Values estimated by a neural network for materials that may not exist

At the ML-rev-vdW-DF2 level, Ca3S2O3N4 [Cmc21] shows a heat of formation of -1.6 eV/atom.

According to ML-r2SCAN, the (121) BeCd3Mg8Se12 surface [#1] has a surface energy γ of 0.5 J/m^2.

At the ML-DD-RSH-CAM with spin-orbit coupling level, Cd3Ge2Te3Se2 [#160] shows an estimated electronic band gap of 1.1 eV.

According to ML-r2SCAN, a dilute solid solution of vanadium in Mn [#213] has a heat of solution with respect to the pure elemental solute of -0.2 eV.